Estimates, from a fitted model

Columns: ML-estimated refractive index n; ML-estimated Debye temperature [K]
InGa7P8 = 3.07, 420
MnBr2O7H2 = 1.86, 260
cubic K3Na3Al2F12 (space group Ia-3d, cubic) = 1.35, 430
MgPdTeO6 = 2.28, 480
Ba(OH)2·H2O = 1.61, 310
In2Sn2O7 = 2.06, 470
monoclinic CaBa2P2 (space group P21/c, monoclinic) = 2.91, 220
AlAsHNaO5 = 1.65, 550
Mg(CN)2 = 1.42, 280
Al4CuO7 = 1.83, 770
ClFNa6O8Se2 = 1.48, 330
MnSnGe2O8 = 2.20, 640
NaLaO2 = 1.89, 380
Na3CoC6N6 = 1.55, 270
RbPdBr3 = 2.11, 130
F2H4O3 = 1.43, 290
Ag6P2ClO8F = 1.87, 200
Zn(CP)2 = 2.24, 280
K2H2SeO5 = 1.49, 270
Rb3Cr2GaCl12 = 1.72, 190
Fe2Se3 = 3.62, 210
monoclinic Tl2BaH12S2O14 (space group P21/c, monoclinic) = 1.61, 230
Ca0.2Sr0.8Ti0.6Zr0.4O3 = 2.23, 540
BaRb2Se2O8 = 1.62, 270